Estimated by a model fitted to DFT

Crystal	Space group	Case	Method	Result
wurtzite GaN	P63mc	Y on Ga's site next to interstitial N	ML-estimated DFT-HSE06	Eb (Y_Ga[0] + Nᵢ[2+] → (Y_Ga-Nᵢ)[2+], energy cost of separating the pair) 0.17 eV
zinc-blende aluminium arsenide	-	Zr_Al-Sn_Al complex	ML-predicted DFT-HSE06	Eb (Sn_Al[+] + Zr_Al[0] → (Sn_Al-Zr_Al)[+], energy cost of separating the pair) 0.06 eV
monoclinic hafnium(IV) oxide	P2₁/c	Feᵢ-V_O complex	surrogate DFT-HSE06	Eb (V_O[0] + Feᵢ[0] → (V_O-Feᵢ)[0], energy cost of separating the pair) 1 eV
sinoite (disilicon dinitride oxide)	-	Re_Si-As_O complex	estimated DFT-HSE06	Eb (Fermi energy at the conduction band edge, energy cost of separating the pair) -0.27 eV
4H-carborundum	P6₃mc	Sc_Si-Pt_C complex	estimated DFT-HSE06	Eb (Pt_C[-] + Sc_Si[-] → (Pt_C-Sc_Si)[2-], energy cost of separating the pair) 0.19 eV
elemental silicon-I	-	Siᵢ-C_Si complex	ML-predicted DFT-HSE06	Eb (neutral defects, energy cost of separating the pair) 1.39 eV
monoclinic ordered Hf₀.₅Zr₀.₅O₂	Pc	La_Zr-Cd_Zr complex, an ordered alloy	ML-predicted DFT-HSE06	Eb (neutral defects, energy cost of separating the pair) 0.79 eV
cubic yttrium sesquioxide	-	Mnᵢ-F_O complex	ML-DFT-HSE06	Eb (F_O[+] + Mnᵢ[0] → (F_O-Mnᵢ)[+], energy cost of separating the pair) 0.16 eV
monoclinic ZrO2	P21/c	Al on Zr's site next to Si on Zr's site	ML-predicted DFT-HSE06	Eb (Al_Zr[-] + Si_Zr[0] → (Al_Zr-Si_Zr)[-], energy cost of separating the pair) 0.68 eV
A-type lanthanum sesquioxide	-	N_O-Fe_La complex	estimated DFT-HSE06	Eb (neutral defects, energy cost of separating the pair) 0.63 eV
wurtzite zinc monoxide	-	Se_O-Ag_Zn complex	estimated DFT-HSE06	Eb (neutral defects, energy cost of separating the pair) 0.53 eV
C	Fd-3m	As on C's site next to Cl on C's site	surrogate DFT-HSE06	Eb (As_C[+] + Cl_C[0] → (As_C-Cl_C)[+], energy cost of separating the pair) 1.01 eV
beta-gallium sesquioxide	C2/m	Niᵢ-Liᵢ complex	ML-estimated DFT-HSE06	Eb (Liᵢ[+] + Niᵢ[0] → (Liᵢ-Niᵢ)[+], energy cost of separating the pair) 0.19 eV
hexagonal boron nitride	-	W_B-S_N complex	surrogate DFT-HSE06	Eb (S_N[+] + W_B[3+] → (S_N-W_B)[4+], energy cost of separating the pair) -2.08 eV
rhombohedral perovskite lanthanum aluminium oxide	-	Feᵢ-Sn_La complex	estimated DFT-HSE06	Eb (Sn_La[+] + Feᵢ[+] → (Sn_La-Feᵢ)[2+], energy cost of separating the pair) 0.39 eV
β-Si3N4	P63/m	Be on Si's site next to O on N's site	ML-predicted DFT-HSE06	Eb (Be_Si[2-] + O_N[-] → (Be_Si-O_N)[3-], energy cost of separating the pair) -0.77 eV
zinc-blende gallium monoarsenide	-	V_As-Sb_Ga complex	surrogate DFT-HSE06	Eb (Sb_Ga[2+] + V_As[+] → (Sb_Ga-V_As)[3+], energy cost of separating the pair) 0.4 eV
2H-moly disulfide	P6₃/mmc	Ge_Mo-Cl_S complex	ML-predicted DFT-HSE06	Eb (Cl_S[+] + Ge_Mo[2-] → (Cl_S-Ge_Mo)[-], energy cost of separating the pair) 1.38 eV
alpha-Al2O3	R-3c	B on Al's site next to C on Al's site	estimated DFT-HSE06	Eb (B_Al[-] + C_Al[3-] → (B_Al-C_Al)[4-], energy cost of separating the pair) 2.17 eV
rutile tin(IV) oxide	P4₂/mnm	F_O-Ca_Sn complex	ML-DFT-HSE06	Eb (Ca_Sn[0] + F_O[+] → (Ca_Sn-F_O)[+], energy cost of separating the pair) 0.94 eV
cubic calcium difluoride	-	Fᵢ-Cuᵢ complex	surrogate DFT-HSE06	Eb (neutral defects, energy cost of separating the pair) 6.86 eV
cubic Sc2O3	Ia-3	Hf on Sc's site next to La on Sc's site	ML-DFT-HSE06	Eb (Fermi energy at the conduction band edge, energy cost of separating the pair) 0.28 eV
cubic boron monoarsenide	-	Ta_B-Sb_B complex	ML-predicted DFT-HSE06	Eb (Sb_B[0] + Ta_B[0] → (Sb_B-Ta_B)[0], energy cost of separating the pair) 0.32 eV
rutile titanium(IV) oxide	-	Mo_Ti-La_Ti complex	ML-predicted DFT-HSE06	Eb (neutral defects, energy cost of separating the pair) 2.51 eV
monoclinic indium gallium zinc oxide	P2/m	Gaᵢ-Al_Zn complex, an ordered alloy	ML-predicted DFT-HSE06	Eb (Al_Zn[+] + Gaᵢ[+] → (Al_Zn-Gaᵢ)[2+], energy cost of separating the pair) -0.47 eV
rock-salt magnesium monoxide	-	Mnᵢ-Clᵢ complex	ML-estimated DFT-HSE06	Eb (Clᵢ[+] + Mnᵢ[2+] → (Clᵢ-Mnᵢ)[3+], energy cost of separating the pair) -0.35 eV
c-diindium trioxide	-	W_In-Be_In complex	ML-predicted DFT-HSE06	Eb (Be_In[-] + W_In[3+] → (Be_In-W_In)[2+], energy cost of separating the pair) 1.45 eV
w-aluminium nitride	-	Ti_Al-Nb_Al complex	ML-estimated DFT-HSE06	Eb (Nb_Al[0] + Ti_Al[-] → (Nb_Al-Ti_Al)[-], energy cost of separating the pair) 0.83 eV
α-quartz SiO2	P3221	Li on Si's site next to Sn on Si's site	ML-DFT-HSE06	Eb (Fermi energy at the conduction band edge, energy cost of separating the pair) -1.17 eV
tungstenite (tungsten(IV) sulfide)	P6₃/mmc	Sn_W-O_S complex	ML-predicted DFT-HSE06	Eb (neutral defects, energy cost of separating the pair) 0.25 eV